# ML estimates for materials that may not exist

Calculations on the 1L-Bi2Se3/As(01-12) interface with ML-r2SCAN+rVV10 with HSE06 band edges (remark: this method failed a lab check) yield an n-type Schottky barrier of -0.67 eV.
With ML-r2SCAN+rVV10, we obtain for SbCrSe4 [P2/m] an unscreened plasma frequency of 1.41 eV.